TcH2 (space group Fm-3m); ML-r2SCAN meta-GGA; C12: 150 GPa
C12H14Mn2Ta2O8 (space group P-1, No. 2); ML-HSE06 hybrid DFT; estimated band gap with SOC: 3.99 eV